Estimates for ideal, clean interfaces

1. P21/m TaSe3(001) on Pm-3m CsPbF3(100): ML-estimated r²SCAN+rVV10 (remark: this method failed a lab check: work of separation) work per unit area to separate the interface into two free surfaces 0.43 J/m^2
2. Fm-3m Rh(100) on Pnnm FeAs2(101): ML-estimated r²SCAN+rVV10 (remark: this method failed a lab check: work of separation) work per unit area to separate the interface into two free surfaces 3.72 J/m^2
3. Rh(111) on CuRhO2(11-20): ML-estimated r²SCAN+rVV10 (remark: this method failed a lab check: work of separation) work per unit area to separate the interface into two free surfaces 2.79 J/m^2
4. SrMg(110) on PdTe(10-10): ML-estimated r²SCAN+rVV10 work per unit area to separate the interface into two free surfaces 2 J/m^2
5. NiGe(001) on Ti3O(0001): ML-estimated r²SCAN+rVV10 work per unit area to separate the interface into two free surfaces 3.98 J/m^2
6. SrSn(010) on Nb3Sn(110): ML-estimated r²SCAN+rVV10 work per unit area to separate the interface into two free surfaces 1.63 J/m^2
7. Cs2PbCl6(110) on ZrCoBi(110): ML-estimated r²SCAN+rVV10 work per unit area to separate the interface into two free surfaces 1.86 J/m^2
8. HfTe2(0001) on Nb6C5(021): ML-estimated r²SCAN+rVV10 work per unit area to separate the interface into two free surfaces 1.14 J/m^2
9. VB(010) on TiTe2(0001): ML-estimated r²SCAN+rVV10 work per unit area to separate the interface into two free surfaces 2.12 J/m^2
10. NbSb2(20-1) on TiO2(100) [P4_2/mnm]: ML-estimated r²SCAN+rVV10 (remark: this method failed a lab check: work of separation) work per unit area to separate the interface into two free surfaces 0.49 J/m^2
11. Ta(100) on YPtSb(100): ML-estimated r²SCAN+rVV10 (remark: this method failed a lab check: work of separation) work per unit area to separate the interface into two free surfaces 2.84 J/m^2
12. Fe(110) coating on B-terminated aluminium diboride-structured AlB2(0001): ML-estimated r²SCAN+rVV10 (remark: this method has passed no lab check, and failed one on pairs that react) reversible work per unit area to separate the interface into two free surfaces 4.35 J/m^2
13. P63mc MoN(11-20) on Pm-3m ThRh3(111): ML-estimated r²SCAN+rVV10 work per unit area to separate the interface into two free surfaces 4.06 J/m^2
14. TaTe2(20-1) on MoP(10-10): ML-estimated r²SCAN+rVV10 work per unit area to separate the interface into two free surfaces 0.59 J/m^2
15. TaN(10-11) [P-6m2] on GaSb(111)A: ML-estimated r²SCAN+rVV10 (remark: this method failed a lab check: work of separation) work per unit area to separate the interface into two free surfaces 2.57 J/m^2
16. Ba(110) on HfO2(001) (baddeleyite structure): ML-estimated r²SCAN+rVV10 (remark: this method failed a lab check: a work of adhesion's change between two substrates) reversible work per unit area to separate the interface into two free surfaces 1.31 J/m^2
17. TlInSe2(110) on LaGaO3(100): ML-estimated r²SCAN+rVV10 work per unit area to separate the interface into two free surfaces 1.01 J/m^2
18. P63/mmc Mo2GaC(10-10) on R-3m Y2C(0001): ML-estimated r²SCAN+rVV10 work per unit area to separate the interface into two free surfaces 2.21 J/m^2
19. HfN(100) on NbGa3(101): ML-estimated r²SCAN+rVV10 work per unit area to separate the interface into two free surfaces 2.23 J/m^2
20. Na(110) on PdTe2(0001): ML-estimated r²SCAN+rVV10 work per unit area to separate the interface into two free surfaces 1.22 J/m^2
21. P42/nmc ZrO2(101) on Pnma PbBr2(100): ML-estimated r²SCAN+rVV10 work per unit area to separate the interface into two free surfaces 0.35 J/m^2
22. Ni(111) on Sr3SnO(100): ML-estimated r²SCAN+rVV10 work per unit area to separate the interface into two free surfaces 2.18 J/m^2
23. Imma Zn2SnO4(100) [spinel (110)] on Fm-3m SrO(100): ML-estimated r²SCAN+rVV10 work per unit area to separate the interface into two free surfaces 1.37 J/m^2
24. Ca3PN(100) on MgF2(100): ML-estimated r²SCAN+rVV10 work per unit area to separate the interface into two free surfaces 0.93 J/m^2
25. GdSb(100) on YN(100): ML-estimated r²SCAN+rVV10 (remark: this method failed a lab check: work of separation) work per unit area to separate the interface into two free surfaces 1.09 J/m^2
26. P21/m Ta2Se3(10-1) on F-43m CdSe(110): ML-estimated r²SCAN+rVV10 (remark: this method failed a lab check: work of separation) work per unit area to separate the interface into two free surfaces 0.3 J/m^2
27. ThP(100) on TlAsS2(001): ML-estimated r²SCAN+rVV10 (remark: this method failed a lab check: work of separation) work per unit area to separate the interface into two free surfaces 1 J/m^2
28. SiTe2(0001) on Cs2GeF6(111): ML-estimated r²SCAN+rVV10 (remark: this method failed a lab check: work of separation) work per unit area to separate the interface into two free surfaces 0.16 J/m^2
29. Pt(110) on Ti(10-10): ML-estimated r²SCAN+rVV10 work per unit area to separate the interface into two free surfaces 6.75 J/m^2
30. Sc2C(0001) on Cu(100): ML-estimated r²SCAN+rVV10 work per unit area to separate the interface into two free surfaces 3.19 J/m^2
31. Im-3m Ta(110) on P43212 Y2Ge2O7(001): ML-estimated r²SCAN+rVV10 (remark: this method failed a lab check: work of separation) work per unit area to separate the interface into two free surfaces 2.36 J/m^2
32. Ta5B6(111) on Dy(10-10): ML-estimated r²SCAN+rVV10 work per unit area to separate the interface into two free surfaces 3.55 J/m^2